Approximate values from a learned model for materials that may not exist (not first-principles results)

a-SiO2/a-HfO2 interface with Sr–Ti oxide interlayer (cation ratio 50:50) | ML-r2SCAN (remark: a learned potential made the glass; this method failed a lab check; the HfO2 is largely crystalline) | ΔVth: -0.628 V
Bi6UO12 (#148), O interstitial | ML-r2SCAN with HSE06 band edges (remark: further charges may be stable) | charge-state transition level (+1/0) referenced to the VBM: 0.68 eV
Sr8Au2P (P-1), (010) surface | ML-r2SCAN | electron work function: 2.52 eV
Ru (Pm-3n), dilute N solute | ML-r2SCAN | enthalpy of solution from the pure element: 1.98 eV
amorphous aluminum titanium scandium oxide (Ti/(Al+Ti+Sc) = 0.26, Sc/(Al+Ti+Sc) = 0.15) | ML-r2SCAN+rVV10 (remark: a learned potential made the glass) | Young's modulus: 144 GPa
NbH2/InP(001) interface | ML-r2SCAN | interfacial energy γ: 0.74 J/m^2
BVO (BiVO4) (#52), neutral vacant O site, O-rich conditions | ML-r2SCAN | energy of formation: 3.43 eV
Rb3NaW2O8 (#164) | ML-r2SCAN (remark: without LO-TO splitting) | highest Γ-point phonon frequency: 964 cm^-1
amorphous Y0.7Zr0.3O1.41N0.16 on GaN | ML-r2SCAN with hybrid band edges (remark: a learned potential made the glass; this method failed a lab check) | electron injection barrier: 1.35 eV
KGeBr2Cl (#59) | ML-r2SCAN+rVV10 | electron effective mass: 0.33 m_e
NiCl2(0001)/Rb3AuO(100) heterojunction | ML-r2SCAN+rVV10 with HSE06 band edges | VBO (NiCl2 − Rb3AuO): -2.70 eV
LaLu0.25Sc0.75O3/SrSn0.25Zr0.75O3 heterostructure on a (001) PrScO3 substrate | an ML model of a dielectric-dependent hybrid + SOC (remark: this method failed a lab check) | VBO (LaSc0.75Lu0.25O3 − SrZr0.75Sn0.25O3): 0.86 eV
HfZr2Ge (P42/n), (310) surface | ML-r2SCAN | electron work function: 3.64 eV
Cs2VPtPbSe6 (#11), (10-1) facet | ML-r2SCAN+rVV10 | E_surf: 0.24 J/m^2
AlP0.9375As0.0625/Zn0.25Cd0.1875Mg0.5625Se heterostructure on a (001) Si0.375Ge0.625 substrate | ML-HSE06 + SOC (remark: this method failed a lab check) | VBO (AlAs0.0625P0.9375 − Zn0.25Cd0.1875Mg0.5625Se): 0.47 eV
Ca4GeN4 (#14), (311) facet, from the bulk band edges | ML-r2SCAN | ionisation energy: 3.32 eV
LaAgO2 (#166), (01-12) facet | ML-r2SCAN | ionisation energy: 4.80 eV
amorphous Ga37Se26Te37 | an ML model of a learned potential | density (d): 4.91 g/cc
Zr2TiN4 (#10) | ML-r2SCAN | formation energy from the elements: -1.67 eV per atom
NaIrF5 (C2/c) | ML-HSE06 | ε∞: 2.28
crystalline PbV on amorphous Al2O3 | ML-r2SCAN (remark: a learned potential made the glass) | unrelaxed work of separation: 0.56 J/m^2
NiZnAs (#216) | ML-r2SCAN+rVV10 | bulk elastic modulus: 130 GPa
La2MgGe3 (I-4) | ML-r2SCAN | bare plasma frequency ωpl: 1.40 eV
K2Ac2Ti3O10 (#139) | ML-r2SCAN (remark: without LO-TO splitting) | highest Γ-point phonon frequency: 827 cm^-1
Al0.1875Ga0.8125As0.6875P0.3125/Sn0.0625Ge0.9375 heterostructure on a (110) GaAs substrate | ML-HSE06 + SOC (remark: this method failed a lab check) | CBO (Ge0.9375Sn0.0625 − Al0.1875Ga0.8125As0.6875P0.3125): -0.33 eV
Ge2CoSi3 (#69), (012) facet | ML-RPBE | RPBE-calculated nitrogen adsorption energy ΔE_N*: 0.08 eV
CuAu(101) on a CuAlTe2(110) substrate, lattice match 2 | ML-r2SCAN+rVV10 (remark: this method failed a lab check) | work of separation W_sep: 1.16 J/m^2
1L-α-In2Se3 (octahedral In down) contacted by TaSe2 | ML-r2SCAN+rVV10 | unrelaxed work of separation W_sep: 0.24 J/m^2
1L-WSSe (S side down) contacted by TiN(110) | ML-r2SCAN+rVV10 | unrelaxed work of separation W_sep: 1.18 J/m^2
a-Se-Ag-Sb (38 at.% Ag and 23 at.% Sb, balance Se) | ML-r2SCAN with HSE06's shift (remark: a learned potential made the glass; this method failed a lab check) | estimated Tauc gap: 0.85 eV
Li2HgPb (Fm-3m), (100) surface | ML-r2SCAN+rVV10 | electron work function: 3.55 eV
CoNb3 (#139), (112) facet | ML-RPBE | RPBE-calculated hydrogen adsorption energy ΔE_H*: -0.83 eV